Approximate values from a learned model for possibly hypothetical materials

## junction between CdSe and In0.4375Ga0.5625As0.8125P0.1875, coherently strained to (001)-oriented InP
ML-HSE06 + SOC results
remark: this method failed a lab check
electron barrier from the first layer into the second: 0.15 eV

## Mg9Si5GeSb3N19 (#8)
ML-HSE06 hybrid DFT results
predicted band gap: 3.29 eV